Estimates, from a fitted model

# ML-estimated polycrystalline Young's modulus [GPa]; ML-estimated room-temperature thermal conductivity [W/(m K)]; ML-estimated formation enthalpy [eV/atom]; ML-estimated modulus of compression [GPa]; ML-estimated Debye temperature [kelvin]
intermetallic LaYIn10: 61 20.5 -0.35 54 191
intermetallic Ti2Rh3: 190 12.7 -0.76 208 348
MoSeMn: 130 5.2 -0.43 98 302
Ag2Se0.92S0.08: 33 0.261 -0.12 63 148
bromine pentoxide: 28 2.19 0.03 17.1 222
Ca2AlSi (calcium aluminum silicide): 78 3.93 -0.50 48.6 404
Fe0.99Cr0.01BiSe3O9: 60 1.71 -1.13 44.6 276
Zn3Sb2O6: 57 1.99 -1.64 54 268
intermetallic Pt0.86Rh0.14: 190 51 0.01 270 249
SrAl2SbO3: 100 2.45 -2.63 71 364
Ca6TlN5: 100 2.72 -0.84 76 382
Ta0.36Fe0.64: 280 11.4 -0.16 243 400
intermetallic Ta0.264Y0.066Fe0.335Al0.335: 220 7.0 -0.33 164 415
ZnZrS3 (zinc zirconium sulfide) (space group Pnma): 69 1.66 -1.46 54 294
Al1.9Ga0.1O3 (aluminum gallium oxide): 380 13.5 -3.42 240 960
Ti2In2Se2O5 (space group I4/mmm): 110 2.34 -2.17 94 319